crystal & theory & electron injection barrier [eV] \\
\hline
CuZn(110) on Al2SiO5(101) (andalusite structure) & ML-r²SCAN+rVV10 with HSE06 band edges & 2.8 \\